Estimated by a model fitted to DFT

ML-HSE06 gives As substituting for N in the first coordination shell of a single B atom replacing Al in wurtzite AlN an energy released by the reaction As_N(+3) + B_Al(+1) → As_N–B_Al(+4) of 1.94 eV.

ML-predicted HSE06 gives P on O's site next to Si on Al's site in α-Al2O3 (R-3c) a complex binding energy with E_F at the valence band's top of -1.24 eV.

ML-HSE06 predicts that one Sn atom in place of a host La atom in the first coordination shell of substitutional Fe on the La site in rhombohedral LaAlO3 has a binding energy when E_F lies at mid-gap of 0.36 eV.

surrogate HSE06 gives the Ga_O-S_O pair in monoclinic ZrO2 a pair binding energy at total charge -2 of 0.6 eV.

surrogate HSE06 gives an empty B lattice site and the Zn_B substitutional defect on neighbouring sites in cubic BN a charge-conserving binding energy for Zn_B(-1) + v_B(-3) → Zn_B–v_B(-4) of -1.48 eV.

estimated HSE06 gives one As atom in place of a host Hf atom adjacent to the F interstitial in monoclinic HfO2 a binding energy of the -2 complex of 0.17 eV.

surrogate HSE06 predicts that S on O's site next to interstitial Cu in MgO (Fm-3m) has a binding energy (positive if they attract) (S_O(0) + Cu_i(+2) → S_O–Cu_i(+2)) of 0.42 eV.

ML-predicted HSE06 predicts that Al at an In site paired with a K interstitial in c-In2O3 has a pair binding energy for a Fermi level at the conduction band's bottom of 0.27 eV.

ML-estimated HSE06 predicts that a complex of La replacing a Hf atom and Li in place of one Hf atom in HfZrO4 (Pc) (an ordered alloy) has a binding energy (positive if they attract) (La_Hf(-1) + Li_Hf(-1) → La_Hf–Li_Hf(-2)) of 0.71 eV.

estimated HSE06 gives Sn on Si's site next to Y on Si's site in α-quartz SiO2 a binding energy for Sn_Si(0) + Y_Si(0) → Sn_Si–Y_Si(0) of 0.27 eV.

ML-HSE06 gives a single C atom replacing Sr and the Y_Sr substitutional defect on neighbouring sites in tetragonal SrTiO3 a binding energy of the neutral pair of 0.26 eV.

estimated HSE06 gives the Sc_Si-Te_C complex in 4H-SiC (P63mc) a binding energy for E_F pinned at the valence band's top of 0.99 eV.

surrogate HSE06 predicts that a Li interstitial paired with a N interstitial in diamond-cubic Ge (Fd-3m) has a binding energy in the neutral charge state of 1.25 eV.

estimated HSE06 predicts that the F_N-Cl_i complex in orthorhombic Si2N2O has a binding energy for E_F pinned at the conduction band's bottom of -0.02 eV.

surrogate HSE06 predicts that C on the Zn site next to Ni substituting for Zn in wurtzite ZnO has a binding energy associated with C_Zn(0) + Ni_Zn(0) → C_Zn–Ni_Zn(0) of 0.52 eV.

ML-HSE06 predicts that Mg on Ge's site next to interstitial Cu in quartz-type GeO2 has a reaction energy gain for Mg_Ge(-1) + Cu_i(+1) → Mg_Ge–Cu_i(0) of 2.36 eV.